Compound; Symmetry; Functional; Width of the hyperbolic region [eV]
Au4TiP5; Immm; ML-DFT-r2SCAN; 0.000
Y4SiPS2; P2/m, monoclinic; ML-DFT-r2SCAN; 0.000
GeCu5Al6; Immm, orthorhombic; ML-DFT-r2SCAN; 0.000
Rh8PdAg3; P4/mmm, tetragonal; ML-DFT-r2SCAN; 0.000
Sc3Ag4Zn4; Immm, orthorhombic; ML-DFT-r2SCAN; 0.000
CaPdPb4; Cmcm, orthorhombic; ML-DFT-r2SCAN; 0.000
La8Ga; I4/mmm, tetragonal; ML-DFT-r2SCAN; 0.000
Sr4ZnIn4Pd10; Pmma; ML-DFT-r2SCAN; 0.000
Nb2Fe2RhSi; P4mm; ML-DFT-r2SCAN; 0.000
Sr2Zn2TiAs4; C2/m, monoclinic; ML-r2SCAN+rVV10; 0.000
ScMn2Zn14Ag; Cmc21, orthorhombic; ML-DFT-r2SCAN; 0.000
Zr3Au2Cu; P4/mmm, tetragonal; ML-DFT-r2SCAN; 0.000
Pt8Al; I4/mmm, tetragonal; ML-DFT-r2SCAN; 0.000
CsAgBr3; I4/mmm, tetragonal; ML-r2SCAN+rVV10; 0.255
YOsP3; I4mm, tetragonal; ML-DFT-r2SCAN; 0.000
TiRh8Sb2; Immm; ML-DFT-r2SCAN; 0.000